# Neural-network predictions for real and hypothetical materials (not first-principles results)

[ML-DFT (r2SCAN)] Pd8Tc2Zn3NbZr (Fm-3m): formation energy = -0.35 eV per atom
[ML-r2SCAN+rVV10] amorphous Hf64Zr23Si13 oxide (remark: a learned potential made the glass): density = 7.65 g/cm³
[ML-DFT-PBEsol] Lu2CeO (P4/nmm): phonon-limited resistivity at 300 K = 65 μΩ cm
[ML-r2SCAN+rVV10] V2ZnTe4 (100) (I4_1/amd): work function = 4.93 eV